Neural-network predictions for possibly hypothetical materials.

- YNi<sub>2</sub>B (11-20) surface (P6<sub>2</sub>22, #180): ML-DFT (r2SCAN) work function φ 3.2 eV
- AuAl<sub>2</sub>(111) contact to single-layer SnO: ML-r2SCAN+rVV10 with HSE06 band edges (remark: this method failed a lab check) n-SBH 1.6 eV
- P–Zr–Al–Y–O glass (20.2 at.% P, 4.7 at.% Zr, 4 at.% Al, 2.2 at.% Y and 69 at.% O): ML-r2SCAN+rVV10 (remark: a learned potential made the glass) formation energy per atom -2.8 eV per atom
- CuPd(110) coating on BAs(110): ML-r2SCAN+rVV10 with HSE06 band edges n-SBH 1.5 eV
- Ti(0001)/TiCoSb(110) contact: ML-r2SCAN+rVV10 with HSE06 band edges (remark: this method failed a lab check) n-SBH 0.5 eV
- a-Ba<sub>0.9</sub>Al<sub>0.1</sub>O<sub>1.05</sub>/4H-SiC: ML-r2SCAN with hybrid band edges (remark: a learned potential made the glass; this method failed a lab check) CBO (Ba<sub>0.9</sub>Al<sub>0.1</sub>O<sub>1.05</sub> − 4H-SiC) -0.2 eV
- copper(II) tantalate (CuTa<sub>2</sub>O<sub>6</sub>) (P2<sub>1</sub>/c, #14): ML-r2SCAN+U formation enthalpy -2.6 eV per atom
- Fe<sub>9</sub>Co<sub>3</sub>Pt<sub>4</sub> (Pm-3m, #221), neutral Fe monovacancy (V<sub>Fe</sub>), Fe-rich: ML-DFT (r2SCAN) ΔE<sub>f</sub> 1.3 eV